Machine-learning estimates for real and hypothetical materials

BaFe (Pm-3m) / ML-r2SCAN meta-GGA / energy of the lowest non-ferromagnetic order relative to the ferromagnetic state -21 meV per magnetic atom
Zn2Sr(BO3)2 (C2/m, monoclinic), Zn-on-Sr antisite (Zn_Sr) / ML-r²SCAN with HSE06 band edges (remark: further charges may be stable) / E_c − ε(0/1−) 0.63 eV